1. Cu3Ga3CrTa3La3 (P6_3/mmc): ML-r2SCAN reflectivity for light of wavelength 650 nm 56.8 %
2. Co4RuGa5 (P4/mmm): ML-r2SCAN 11 component of the elastic stiffness tensor in Voigt notation 282 GPa
3. Ag3FeGa13ZnY (R3m): ML-r2SCAN interband ε2 at 0.5 eV 119
4. RaBiO2Br (Cmcm): ML-r2SCAN + spin-orbit coupling spin-splitting energy ΔE (CB) 0.0 meV
5. RhCo4Nb (F-43m): ML-r2SCAN spin polarization at the Fermi level -58 %
6. Ba3As3N7 (P2/c): ML-r2SCAN + spin-orbit coupling conduction-band spin-splitting coefficient α 0.0000 eV Å
7. Sc5Tl2As (I4/mcm): ML-r2SCAN interband ε2 at 3 eV 10.8
8. Zr3La4O12 (P1), H interstitial defect (H_i), under the most favorable growth conditions for the defect: ML-r2SCAN with HSE06 band edges (remark: further charges may be stable) defect formation energy ΔHD,q (q = +1, EF = EV) -2.19 eV